Values estimated by a neural network for possibly hypothetical materials (not calculations)

| Crystal | Method | Remark | Result |
|---|---|---|---|
| interface of In0.1875Al0.8125P0.4375Sb0.5625 with InGaAs (In content 50%), coherently strained to (001)-oriented GaAs | ML-HSE06 + SOC | this method failed a lab check | conduction band offset (In0.5Ga0.5As relative to In0.1875Al0.8125P0.4375Sb0.5625) -0.4 eV |
| Zn0.25Mg0.75S0.8125Se0.1875/Ge on GaAs(001) | ML-HSE06 + SOC | this method failed a lab check | conduction band offset (Ge relative to Zn0.25Mg0.75S0.8125Se0.1875) -0.3 eV |